Neural-network predictions for possibly hypothetical materials

Task: estimate the ML-r2SCAN+rVV10 result for the (10-11) face of indium(III) telluride (space group P6_1).
Answer: ionization energy 5.4 eV

Q: What does ML-r2SCAN give for the (10-10) surface of MgPo (space group P63/mmc)?
A: The ionization energy is 5.2 eV.

Task: estimate the ML-r2SCAN result for the (210) face of Cs2Li3ScSnO6 (space group Pm).
Answer: ionization energy 3.9 eV

Q: What does ML-r2SCAN give for the (001) face of Sr3NbGaN4 (space group Pnma)?
A: The ionization energy is 3.1 eV.

Q: What does ML-r2SCAN+D4 give for the (101) face of SbTeBr (space group Pnma)?
A: The ionization energy is 5.8 eV.

Task: estimate the ML-r2SCAN result for the (11-20) surface of Sr3EuIrO6 (space group R-3c).
Answer: ionization energy 2.1 eV

Q: What does ML-r2SCAN give for the (11-2) face of Ag3RhHfO5 (space group C2/m)?
A: The ionization energy is 5.0 eV.

Q: What does ML-r2SCAN give for the (10-13) face of MgMo2P2S2 (space group P-3m1)?
A: The ionization energy is 4.7 eV.

Task: estimate the ML-r2SCAN+rVV10 result for the (111) surface of CaZnSnS4 (space group Fdd2).
Answer: ionization energy 5.9 eV

Task: estimate the ML-r2SCAN result for the (001) face of C17H10BrNO4 (space group P2_1).
Answer: ionization energy 5.7 eV

Task: estimate the ML-r2SCAN+rVV10 result for the (0001) surface of HgAl2Se4 (space group P-3m1).
Answer: ionization energy 5.1 eV

Q: What does ML-r2SCAN+rVV10 give for the (210) face of aluminum chloride (space group Pm-3m)?
A: The ionization energy is 8.2 eV.

Task: estimate the ML-r2SCAN result for the (010) face of Ba8Hf3Ta4O24 (space group Cmmm).
Answer: ionization energy 4.7 eV

Q: What does ML-r2SCAN give for the (104) face of La2NdSe2O4 (space group P2_1/c) (remark: 4f levels left out)?
A: The ionization energy is 4.1 eV.

Task: estimate the ML-r2SCAN result for the (001) surface of K7NaMg8Se8F8 (space group Pnma).
Answer: ionization energy 3.9 eV

Q: What does ML-r2SCAN+rVV10 give for the (11-1) face of Al2Si2Se7 (space group C2)?
A: The ionization energy is 6.1 eV.

Q: What does ML-r2SCAN give for the (10-1) face of AuAlSe2 (space group C2)?
A: The ionization energy is 6.0 eV.

Q: What does ML-r2SCAN give for the (110) face of BaAgO2 (space group C2/m)?
A: The ionization energy is 3.3 eV.

Task: estimate the ML-r2SCAN result for the (001) face of CsLi2NbO4 (space group P2_1/m).
Answer: ionization energy 5.1 eV

Q: What does ML-r2SCAN give for the (001) face of BaRh2PtO6 (space group Cmcm)?
A: The ionization energy is 1.5 eV.

Q: What does ML-r2SCAN give for the (011) face of K2SnOTe (space group P-1)?
A: The ionization energy is 3.6 eV.

Task: estimate the ML-r2SCAN result for the (10-2) face of CaGaVO5 (space group P2_1/c).
Answer: ionization energy 6.8 eV

Task: estimate the ML-r2SCAN result for the (101) face of Hf2TeO6 (space group P2_1).
Answer: ionization energy 6.5 eV

Q: What does ML-r2SCAN give for the (110) face of Tl2MgHfS4 (space group I-42m)?
A: The ionization energy is 5.4 eV.